amorphous Mg55As45 oxynitride with 37% N | ML-DFT (r2SCAN) (remark: a learned potential made the glass) | ΔEf: -1.82 eV atom⁻¹
a-Ge₀.₀₉As₀.₅₂Sb₀.₂₉Se₀.₁ | ML-r²SCAN+D3 (remark: a learned potential made the glass) | ΔEf: 0.02 eV atom⁻¹